ZnCo2F6 in Pm was studied in ML-r²SCAN+U and HSE06, where its static permittivity equals 6.37.

Within ML-r²SCAN+rVV10, non-crystalline Sc0.68Bi0.32O1.5 (remark: a learned potential made the glass) is found to have a Young's modulus of 95 GPa.

Within ML-r2SCAN meta-GGA, the GdB6/ZnSe(110) interface is found to have an interface energy of 0.49 J/m².

Within ML-r2SCAN meta-GGA, amorphous Al56Si29La15 oxide (remark: a learned potential made the glass) is found to have an estimated gap with tail states of 4.27 eV.

a film of Ga(010) on anti-rutile-structured Ti2N(110) was studied in ML-r²SCAN+rVV10 (remark: this method failed a lab check), where its work of separation equals 2.88 J/m².

Within ML-r2SCAN meta-GGA, non-crystalline Bi0.54Al0.46O1.5 (remark: a learned potential made the glass) is found to have a static dielectric constant of 17.6.

Cs(111) on top of BaMg2Sb2(0001) was studied in ML-r²SCAN+rVV10 with HSE06 band edges (remark: this method failed a lab check), where its electron barrier equals 0.00 eV.

Rh3IrB3 in R-3 was studied in ML-r2SCAN meta-GGA, where its estimated band gap equals 0.00 eV.

Within ML-r2SCAN meta-GGA, NaSn3Se6 in C2/m (remark: without LO-TO splitting) is found to have a top optical phonon of 226 cm⁻¹.

Gd4O5 in P63/m was studied in ML-r2SCAN meta-GGA, where its energy of formation equals -3.38 eV per atom.

Within ML-r2SCAN meta-GGA, SrRuAl11 in C2/m is found to have an estimated band gap of 0.00 eV.

the In0.75Al0.25As/In0.8125Ga0.1875As0.6875Sb0.3125 interface, strained to In0.4375Ga0.5625As (001) was studied in ML-HSE06 with spin–orbit coupling (remark: this method failed a lab check), where its hole barrier from the first layer into the second equals -0.58 eV.

Ti with Nb in solid solution (800 K) was studied in ML-r2SCAN meta-GGA, where its free energy of segregation to grain boundaries equals -0.25 eV.

Be-site Li (LiBe) in ordered BeSnAs0.5P1.5 in C2 was studied in ML-r²SCAN with HSE06 band edges (remark: further charges may be stable), where its transition level above valence band (0/-1) equals 0.02 eV.

Within ML-r²SCAN with HSE06's shift, non-crystalline Mg0.35Al0.36Nb0.29OxNy (N/(N+O) = 0.24) (remark: a learned potential made the glass; this method failed a lab check) is found to have an estimated Tauc gap of 3.78 eV.

RaNb2O6 in P21/c was studied in ML-DD-r²SCANH with spin-orbit coupling, where its estimated band gap equals 5.06 eV.

Within ML-r2SCAN meta-GGA, Mn2CrCu7P4 in I4/mmm is found to have an energy of formation of -0.19 eV per atom.

Within ML-r²SCAN+rVV10, Pm-3m RuAl(100) on I4/mmm Ba3In2O6(001) (remark: this method failed a lab check) is found to have a work of separation of 1.93 J/m².

Within ML-r²SCAN+U, LiSrCrF6 in P312 is found to have a mean electron mass of 17.9 electron masses.

Ca2MgZn7Co7Si5 in Immm was studied in ML-r²SCAN, quasi-harmonic to first order, where its mean linear thermal expansion at 300 K by r2SCAN equals 13.4 10⁻⁶/K.

Within ML-r²SCAN+rVV10 with HSE06 band edges, 1L-α-In2Se3 (octahedral In down) on a Ni(100) electrode (remark: this method failed a lab check) is found to have an electron barrier of 0.02 eV.

C6H18NiN4Se3Sn in P-1 was studied in ML-r²SCAN+rVV10, where its mean electron mass equals 4.4 electron masses.

a (001)-oriented ordered Mo0.8W0.2GeAl surface in P4/n was studied in ML-RPBE, where its adsorption energy of OH by RPBE equals -0.66 eV.

Within an ML model of a learned potential, non-crystalline Si0.39Mg0.29Al0.19Y0.13O1.55 is found to have a density of 3.02 g/cm³.